A fitted model's guesses for real and hypothetical materials (not calculations).

| Formula | Functional | Remark | Ideal work of separation [J/m^2] |
|---|---|---|---|
| Pm-3m BaZrO3(100) on I4/mmm Sr2TiO4(001) | ML-r2SCAN+rVV10 | this method failed a lab check | 2.60 |
| cubic PtP$_{2}$ (110)/cubic Si (111), coincidence cell 3 | ML-r2SCAN+rVV10 | this method failed a lab check | 2.59 |
| hexagonal Hf$_{2}$S (0001)/cubic BP (110) | ML-r2SCAN+rVV10 | this method failed a lab check | 3.81 |
| Pm-3m Ti3InN(100) on Cmce LaOS(111) | ML-r2SCAN+rVV10 | this method failed a lab check | 2.47 |